Approximate values from a learned model for known or invented materials

ordered Hf0.5Ti0.5Fe in Fm-3m | ML-r2SCAN meta-GGA | plasma frequency 3.68 eV
V3Te28Mo4W9Se4 in R3m | ML-r2SCAN+rVV10 | plasma frequency 0.47 eV
SrLa9Ag7Au3 in P4/nmm | ML-r2SCAN meta-GGA | plasma frequency 3.40 eV
Sb4As3Te in Pm | ML-r2SCAN+rVV10 | plasma frequency 4.98 eV
Li6Mg4Mn5Pt5 in P3m1 | ML-r2SCAN meta-GGA | plasma frequency 3.22 eV
Rb4Cr3Sb3Te12 in R3 | ML-r2SCAN+rVV10 | plasma frequency 0.86 eV
Y3BiLi7 in Amm2 | ML-r2SCAN meta-GGA | plasma frequency 2.43 eV
YCaPd2Sn2 in I4mm | ML-r2SCAN meta-GGA | plasma frequency 3.96 eV
ZnCuVSe3 in Cmcm | ML-r2SCAN meta-GGA | plasma frequency 0.85 eV
YScNiCu in Amm2 | ML-r2SCAN meta-GGA | plasma frequency 3.85 eV
Sc10Co9Ni3W2 in P2/c | ML-r2SCAN meta-GGA | plasma frequency 1.89 eV
Cu11Al9 in C2/m | ML-r2SCAN meta-GGA | plasma frequency 5.93 eV
SrOs6 in C2/c | ML-r2SCAN meta-GGA | plasma frequency 3.21 eV
Ni3Pt in Pnma | ML-r2SCAN meta-GGA | plasma frequency 4.89 eV
ScMnFePd2Rh3 in P1 | ML-r2SCAN meta-GGA | plasma frequency 3.06 eV
CaTaIn5 in P4/mmm | ML-r2SCAN meta-GGA | plasma frequency 4.39 eV
RuNi2Al in I4mm | ML-r2SCAN meta-GGA | plasma frequency 3.92 eV
LaIrAuSn2 in P4/nmm | ML-r2SCAN meta-GGA | plasma frequency 4.41 eV
Ti3CNS in P-3m1 | ML-r2SCAN meta-GGA | plasma frequency 2.92 eV
Cu4Zn3Al2 in P-3m1 | ML-r2SCAN meta-GGA | plasma frequency 7.84 eV
ThC2 in C2/c | ML-r2SCAN meta-GGA | plasma energy in r2SCAN 5.84 eV
Cu10AgBiPt3 in Cmmm | ML-r2SCAN meta-GGA | plasma frequency 4.94 eV
Nb6SnMn in I4/mmm | ML-r2SCAN meta-GGA | plasma frequency 3.48 eV
DyZn2Ge3W5 in C2/m | ML-r2SCAN meta-GGA | plasma frequency 2.76 eV